Surrogate-model predictions

ML-predicted r²SCAN+rVV10 gives Ti₃AlC(100) [Pm3̄m] grown on calcium selenide (100) [Fm3̄m] (remark: this method failed a lab check: work of separation) a work of interfacial separation of 1.5 J m-2. ML-predicted r²SCAN+rVV10 predicts that AlInN₂(010) [Pmc2₁] [wurtzite (10-10)] grown on barium carbonate (001) [Pnma] has a work of interfacial separation of 1.2 J m-2. ML-predicted r²SCAN+rVV10 gives platinum dioxide (010) [Pnnm] grown on beryllium fluoride (101̄0) [P3₁21] a work of interfacial separation of 1.6 J m-2. ML-predicted r²SCAN+rVV10 predicts that Ta₃AlC₂(0001) [P6₃/mmc] grown on ceria(110) [Fm3̄m] (remark: this method failed a lab check: work of separation) has a work of interfacial separation of 2.9 J m-2. ML-predicted r²SCAN+rVV10 gives SrZnF₄(001) [I4₁/a] grown on gallium nitride (112̄0) [P6₃mc] a work of interfacial separation of 2 J m-2. ML-predicted r²SCAN+rVV10 predicts that Fm-3m Pt(111) on R-3m KTbS2(0001) (remark: this method failed a lab check: work of separation) has a work of interfacial separation of 0.5 J m-2. ML-predicted r²SCAN+rVV10 gives titanium aluminide (101) [P4/mmm] grown on cadmium sulfide (112̄0) [P6₃mc] (remark: this method failed a lab check: work of separation) a work of interfacial separation of 1.8 J m-2. ML-predicted r²SCAN+rVV10 predicts that platinum(110) [Fm3̄m] grown on thorium mononitride (111) [Fm3̄m] has a work of interfacial separation of 5.6 J m-2.